Estimates for ideal, clean interfaces

[ML-estimated r²SCAN+rVV10] TaN(112̄0) (P6̄m2) deposited on Nb₃Sn(110): work of separation = 4.29 J m⁻²